Surrogate-model predictions

Q: What does surrogate r2SCAN+rVV10 give for Ca(111)/Ta-terminated ε-Fe2N-type Ta2N(0001) (remark: this method has passed no lab check, and failed one on pairs that react)?
A: The work of separation is 2.46 J/m².

Task: estimate the surrogate r2SCAN+rVV10 result for P63/mmc Tb(10-11) on Fm-3m YH2(110).
Answer: work of separation 1.84 J/m²

Q: What does surrogate r2SCAN+rVV10 give for a Ta2C(01-11)/MoP(10-10) stack?
A: The work of separation is 3.38 J/m².

Task: estimate the surrogate r2SCAN+rVV10 result for Be(0001)/bixbyite-type Y2O3(110) (remark: this method failed a lab check: a work of adhesion's change between two substrates).
Answer: work of separation 1.52 J/m²

Task: estimate the surrogate r2SCAN+rVV10 result for Cu(111)/delafossite-type PdCoO2(01−12) (remark: this method has passed no lab check, and failed one on pairs that react).
Answer: work of separation 2.13 J/m²

Task: estimate the surrogate r2SCAN+rVV10 result for C2/m TaTe2(20-1) on P-3m1 Sb2Te(0001).
Answer: work of separation 0.33 J/m²

Task: estimate the surrogate r2SCAN+rVV10 result for CuZn(110) on LaPO4(010) (monazite structure) (remark: this method failed a lab check: a work of adhesion's change between two substrates).
Answer: work of separation 0.51 J/m²

Q: What does surrogate r2SCAN+rVV10 give for Cc Ga2Se3(010) on P31c Si3N4(10-10)?
A: The work of separation is 1.7 J/m².

Q: What does surrogate r2SCAN+rVV10 give for a Co2MnSi(110)/Cu3VS4(110) stack (remark: this method failed a lab check: work of separation)?
A: The work of separation is 1.6 J/m².

Q: What does surrogate r2SCAN+rVV10 give for a TaSi2(10-11)/ErMg(111) stack?
A: The work of separation is 3.1 J/m².

Q: What does surrogate r2SCAN+rVV10 give for a PdAs2(110)/Ni3Si(110) stack?
A: The work of separation is 3.27 J/m².

Q: What does surrogate r2SCAN+rVV10 give for P-3m1 TiSe2(0001) on Fm-3m Rb2S(111) (remark: this method failed a lab check: work of separation)?
A: The work of separation is 0.29 J/m².

Task: estimate the surrogate r2SCAN+rVV10 result for a PtGe2(101)/AgLaOS(001) stack (remark: this method failed a lab check: work of separation).
Answer: work of separation 1.5 J/m²

Task: estimate the surrogate r2SCAN+rVV10 result for an AcOCl(001)/SrH2(011) stack.
Answer: work of separation 0.37 J/m²

Q: What does surrogate r2SCAN+rVV10 give for a GaF3(10-14)/TiS3(001) stack?
A: The work of separation is 0.35 J/m².

Q: What does surrogate r2SCAN+rVV10 give for a NbP(101)/YSF(0001) stack (remark: this method failed a lab check: work of separation)?
A: The work of separation is 0.95 J/m².

Task: estimate the surrogate r2SCAN+rVV10 result for I4/m Nb4N5(001) on Cmmm CdUO4(010) (remark: this method failed a lab check: work of separation).
Answer: work of separation 1.93 J/m²

Q: What does surrogate r2SCAN+rVV10 give for a NbSe3(10-1)/Be(0001) stack?
A: The work of separation is 0.3 J/m².

Task: estimate the surrogate r2SCAN+rVV10 result for a PaAs(100)/TiH2(101) stack.
Answer: work of separation 1.42 J/m²

Task: estimate the surrogate r2SCAN+rVV10 result for a ScSi(111)/Hf3Te2(001) stack.
Answer: work of separation 0.6 J/m²

Q: What does surrogate r2SCAN+rVV10 give for Pm-3m YbHg(110) on Cmcm BaPd(010)?
A: The work of separation is 1.19 J/m².

Q: What does surrogate r2SCAN+rVV10 give for I41md NbAs(001) on Pm-3m YMg(100)?
A: The work of separation is 3.18 J/m².

Q: What does surrogate r2SCAN+rVV10 give for a fcc Co(111)/BaCu2Se2(101) stack (remark: this method failed a lab check: work of separation)?
A: The work of separation is 1.94 J/m².

Q: What does surrogate r2SCAN+rVV10 give for Pnma Co2Si(101) on Pnnm PtGe2(110)?
A: The work of separation is 3.09 J/m².